ML estimates

Zn₃Po₂Se (Cc, monoclinic), N-on-Se substitution, defect formation energy minimized over growth conditions | ML-r2SCAN+rVV10 with HSE06 band edges (remark: further charges may be stable) | E_form (EF at midgap): 1.70 eV
Ba₂Sc₂O₅ (P4/n, tetragonal), (100) slab | ML-r2SCAN meta-GGA | E_surf: 0.93 J/m^2
AISe (P4̄m2, tetragonal), As-on-Se substitution | ML-r2SCAN with HSE06 band edges (remark: further charges may be stable) | E(−/0) - E_VBM: 0.59 eV
CaTiO₃(001)/Ca₃SiO(100) junction | ML-r2SCAN+rVV10 (remark: this method failed a lab check) | separation work: 1.06 J/m^2
melt-quenched amorphous W₀.₅₃P₀.₃₄Ti₀.₁₃ | ML-r2SCAN meta-GGA (remark: a learned potential made the glass) | ρ: 12.57 g/cc
La2Mo3O12 (Pba2) | ML-r2SCAN+U | G: 22.7 GPa
Ga₄Hf₃Ge₂O₁₆ (C2/m, monoclinic) | ML-r2SCAN meta-GGA | ε∞ (r2SCAN): 3.82
As7Te (P3m1), (0001) surface | ML-DFT-LDA | E_surf: 0.19 J/m^2
Zr₂InAs (P6₃/mmc, hexagonal), (101̄0) slab | ML-DFT (PBEsol) | WF: 4.02 eV
Ca₂ZnPAs (Cmc2₁, orthorhombic) | ML-r2SCAN+rVV10 | effective mass (holes): 0.44 m₀
Ru(Ta) alloy at 500 K | ML-r2SCAN meta-GGA | segregation free energy at grain boundaries (ΔF_seg): -0.26 eV
In₀.₂₅Al₀.₇₅As₀.₁₈₇₅P₀.₈₁₂₅–GaSb₀.₃₇₅P₀.₆₂₅ heterointerface, strained to Si₀.₁₅₆₂₅Ge₀.₈₄₃₇₅ (001) | ML-HSE06+SOC (remark: this method failed a lab check) | barrier height for electrons going from In₀.₂₅Al₀.₇₅As₀.₁₈₇₅P₀.₈₁₂₅ to GaP₀.₆₂₅Sb₀.₃₇₅: 0.40 eV